Calculated results with some random noise added

approximate HSE06 predicts that migration of interstitial Ar in BN (space group P63/mmc) (hexagonal, charge 0) has a migration barrier (within the (0 0 1) plane) of 0.1 eV.
approximate HSE06 gives the Ag_Zn-Ga_Zn complex in wurtzite ZnO (space group P63mc) a complex binding energy with E_F at the conduction band's bottom of 0.51 eV.
approximate r2SCAN predicts that the Re_Rh-V_Rh pair in fcc Rh has an activation energy for migration (in all three dimensions) of 2.9 eV.
approximate HSE06 gives an extra H atom between lattice sites as a nearest neighbour of an interstitial F atom in monoclinic ZrO2 (remark: F_i–H_i can rearrange into a lower defect; F_i can rearrange into a lower defect) a binding energy (positive if they attract) (F_i(-1) + H_i(+1) → F_i–H_i(0)) of 0.92 eV.
approximate r2SCAN predicts that Ni(i) in the 0 charge state in Y3Al5O12 (space group Ia-3d) (garnet) has a migration enthalpy (in all three dimensions) of 0.33 eV.
approximate HSE06 gives a complex of substitutional carbon on the silicon sublattice and a Si_C substitution in 4H-SiC a Fermi-level-dependent binding energy at mid-gap of 2.48 eV.
approximate HSE06 predicts that the H_i defect with N on the O sublattice as its nearest neighbour in bixbyite Sc2O3 has a transition level above valence band (0/-2) of 4.7 eV.
approximate r2SCAN gives Y_Ti + V_Ti complex in charge state -5 in anatase TiO2 (remark: The guest and the vacancy have formal charges of one sign, so they may repel, and be kept together only by the definition) a migration barrier (along [0 1 0]) of 2.28 eV.
approximate HSE06 gives the nearest-neighbour configuration of Se on the Si sublattice and one H atom in an interstitial position in c-Si an association energy for Se_Si(0) + H_i(+1) → Se_Si–H_i(+1) of 2.18 eV.
approximate HSE06 predicts that a nearest-neighbor pair of a missing B atom and As in place of one B atom in cubic BAs (space group F-43m) has a transition level above valence band (+1/0) of 0.06 eV.
approximate HSE06 predicts that one Si atom in place of a host La atom with one O atom in an interstitial position as its nearest neighbour in hexagonal La2O3 (remark: the host may rearrange around O_i(+2)) has a binding energy associated with Si_La(+1) + O_i(+2) → Si_La–O_i(+3) of 0.08 eV.
approximate HSE06 predicts that a single Zn atom replacing Ga paired with a vacant Ga site at nearest-neighbour distance in β-Ga2O3 (remark: Zn_Ga–v_Ga(+2) can rearrange into a lower defect; the host may rearrange around Zn_Ga–v_Ga(+2); Zn_Ga–v_Ga can rearrange into a lower defect; v_Ga(+1) can rearrange into a lower defect; the host may rearrange around v_Ga(+1); v_Ga can rearrange into a lower defect) has a binding energy (positive if they attract) (Zn_Ga(+1) + v_Ga(+1) → Zn_Ga–v_Ga(+2)) of 0.66 eV.
approximate HSE06 predicts that the 1NN complex of the As_N substitutional defect with As substituting for N in wurtzite GaN (space group P63mc) has an energy of the +1/0 transition above the valence band top of 1.79 eV.
approximate r2SCAN gives interstitially diffusing La in the +3 charge state in YOF (space group R-3m) (rhombohedral) (remark: In r2SCAN the search met a form with two or more host atoms on other elements' sites, 3.7 eV under the path's top) a long-range migration barrier (within the (0 0 1) plane) of 4.04 eV.
approximate HSE06 gives Si substituting for Hf paired with an O vacancy in monoclinic HfO2 (remark: some electrons of Si_Hf–v_O(-4) may be the host's own; some electrons of Si_Hf(-2) may be the host's own) a binding energy at E_F = the conduction band's bottom of 1.39 eV.
approximate HSE06 gives substitutional potassium on the tin sublattice next to a V_Sn vacancy in romarchite (SnO) a binding energy evaluated at mid-gap of -0.29 eV.
approximate HSE06 predicts that diffusing Ru interstitials carrying total charge +2 in GaAs (space group F-43m) (zinc-blende) (remark: At the highest saddle the closed shell isn't the lowest electronic state; If the spin changes on the way, to 2 unpaired electrons, the barrier in r2SCAN in the smaller cell could be as low as 1.29 eV; If the spin changes on the way, to 4 unpaired electrons, the barrier in r2SCAN in the smaller cell could be as low as 1.36 eV) has an activation energy for migration (in all three dimensions) of 1.93 eV.
approximate HSE06 predicts that the Si_Al-Ti_Al complex in wurtzite AlN has a transition level above valence band (+2/+1) of 2.73 eV.
approximate HSE06 gives the N-on-O substitution immediately neighbouring Zn occupying one In site in c-In2O3 a binding energy (positive if they attract) (between neutral defects) of 1.37 eV.
approximate HSE06 gives the W_Hf-V_O complex in Hf0.5Zr0.5O2 in hafnia's polar orthorhombic form, with Hf and Zr in alternate (001) planes a +4/+3 level, VBM-referenced of 2.32 eV.
approximate HSE06 predicts that Zn at a Ga site beside a Ga_Zn substitution in InGaZnO4 (space group P2/m) (an ordered alloy) has a binding energy for all-neutral constituents of 2.7 eV.
approximate HSE06 predicts that the nearest-neighbour configuration of a vacancy on the O sublattice and S occupying one O site in alpha-quartz SiO2 has a pair binding energy for a Fermi level at mid-gap of 0.44 eV.
approximate HSE06 predicts that the Cl_O-Y_Al pair in α-Al2O3 has a binding energy (positive if they attract) (Fermi level at mid-gap) of 0.59 eV.
approximate HSE06 gives the nearest-neighbour pair of a vacancy left by a missing As atom and the Te-on-As substitution in CuAu-type InGaAs2 (an ordered alloy) a ε(+2/0) measured down from the conduction band edge of -0.1 eV.